## triclinic C14H14Mn2N2O16As2 (space group P-1)
ML-r2SCAN+rVV10 shifted to the HSE06 gap results
long-wavelength index of refraction: 1.76

## Ru(0001)/W5Si3-structured Mo5Si3(101) stack
ML-r2SCAN+rVV10 results
remark: this method failed a lab check
contact angle θ: 62 °